## amorphous SiO2/HfO2 with an oxide layer of 50% Ta and 50% Th
ML-r2SCAN results
remark: a learned potential made the glass; this method failed a lab check; the HfO2 is largely crystalline
threshold voltage shift: -0.252 V